Output of a DFT surrogate for real and hypothetical materials

cubic GaP (100)/monoclinic LaNbO$_4$ (110) heterojunction by ML-r2SCAN+rVV10 with HSE06 band edges -> VBO (GaP relative to LaNbO$_4$) 3.06 eV
(110)-oriented V$_2$MoRu surface [Fm-3m, No. 225] by an ML model of the study of adsorption in HSE06+D4 (starting from r2SCAN's structures) -> S adsorption energy (HSE06+D4) -3.42 eV
Li$_2$SrC$_3$ [I4/mmm, No. 139] by ML-r2SCAN meta-GGA (remark: without LO-TO splitting) -> top zone-centre optical mode 1774 1/cm
orthorhombic CaNb$_2$O$_4$ (100)/rhombohedral BaTiO$_3$ (11-20) heterojunction by ML-r2SCAN+rVV10 with HSE06 band edges -> VBO (CaNb$_2$O$_4$ relative to BaTiO$_3$) 3.29 eV
bilayer NbRhSe$_4$ by ML-r2SCAN+rVV10 (remark: this method failed a lab check) -> work of separation 0.354 J/m²
BaV$_4$Ni$_2$P$_4$Os$_2$O$_{28}$ [P-1, No. 2] by ML-r2SCAN+U -> hole effective mass 8.7 m0
film of PdSn on 4H-SiC (000-1) by ML-r2SCAN with HSE06 band edges (remark: this method failed a lab check) -> electron barrier height 1.40 eV
SrSb3S3Br5 [P1], (1-10) surface by ML-r2SCAN+rVV10 -> ionization potential (IP) 6.31 eV
P63/mmc Hf2S(0001) on I4/mcm KN3(100) by ML-r2SCAN+rVV10 with HSE06 band edges (remark: this method failed a lab check) -> electron barrier height 1.81 eV
interface of GaAs$_{1-x}$P$_x$ (x = 0.4375) with AlAs$_{1-x}$P$_x$ (x = 0.3125), coherently strained to (001)-oriented GaAs by ML-HSE06 + spin-orbit coupling (remark: this method failed a lab check) -> VBO (GaAs$_{0.5625}$P$_{0.4375}$ relative to AlAs$_{0.6875}$P$_{0.3125}$) 0.56 eV
Pd7PtAg4 [P-1] by ML-r2SCAN+rVV10, quasi-harmonic to first order -> α$_V$/3 at 300 K (r2SCAN) 12.8 ppm/°C
CdTi on amorphous HfO2 by ML-r2SCAN meta-GGA (remark: a learned potential made the glass; this method failed a lab check) -> metal gate effective work function 3.56 eV
(001)-oriented dibromodichlorosilane surface [P2$_1$/c, No. 14], from the bulk band edges by ML-HSE06 hybrid DFT -> ionization potential (IP) 8.18 eV
amorphous Al57Ta27Ca16 oxide by ML-r2SCAN+rVV10 (remark: a learned potential made the glass) -> formation energy E$_f$ -3.20 eV/atom
Co$_9$Ti$_3$Hf$_{16}$B$_2$O$_{50}$ [P2$_1$/m, No. 11] by ML-r2SCAN+U+rVV10 -> elastic shear modulus 74 GPa
amorphous Ge–Si–Se–S (16 at.% Ge, 19 at.% Si, 42 at.% Se and 23 at.% S) by ML-r2SCAN meta-GGA (remark: a learned potential made the glass) -> static relative permittivity 6.89
interface of In$_{0.0625}$Al$_{0.8125}$Ga$_{0.125}$As$_{0.3125}$Sb$_{0.6875}$ with In$_{0.375}$Al$_{0.625}$As$_{0.9375}$Sb$_{0.0625}$, coherently strained to (001)-oriented InP by ML-HSE06 + spin-orbit coupling (remark: this method failed a lab check) -> CBO (In$_{0.375}$Al$_{0.625}$As$_{0.9375}$Sb$_{0.0625}$ relative to In$_{0.0625}$Al$_{0.8125}$Ga$_{0.125}$As$_{0.3125}$Sb$_{0.6875}$) -0.33 eV
Ni$_9$GaSi$_2$ [P4/mmm, No. 123], V$_\text{Ga}$ migration, path: the easiest by ML-r2SCAN on a learned potential's paths -> E$_{mig}$ 1.86 eV
BaSe$_2$Te [Cc, No. 9] by ML-r2SCAN+rVV10 -> estimated band gap 0.92 eV
Ba$_5$PdAu$_4$ [P4/mmm, No. 123] by ML-r2SCAN meta-GGA -> estimated band gap 0.00 eV
Ag$_2$Co$_2$GeO$_6$ [C2/m, No. 12] by ML-r2SCAN+U (remark: without LO-TO splitting) -> top zone-centre optical mode 680 1/cm
Ga$_9$Co$_9$Cu$_2$MoO$_{26}$ [Pc, No. 7] by ML-r2SCAN meta-GGA -> static dielectric constant 13.0
Sr5Bi2O2 [P4/mmm], (101) surface, from the bulk band edges by ML-r2SCAN+rVV10 -> ionization potential (IP) 3.28 eV
interface of In$_{0.25}$Ga$_{0.75}$As$_{0.25}$Sb$_{0.75}$ with MgTe, coherently strained to (001)-oriented GaSb by ML-HSE06 + spin-orbit coupling (remark: this method failed a lab check) -> VBO (In$_{0.25}$Ga$_{0.75}$As$_{0.25}$Sb$_{0.75}$ relative to MgTe) 1.30 eV